Formula	Symmetry	System	Functional	Remark	Transition level above valence band (0/-1) [eV]
tetragonal Ga<sub>2</sub>SiSe	No. 122	Al substitutional on Si	ML-DD-RSH-CAM	further charges may be stable	0.1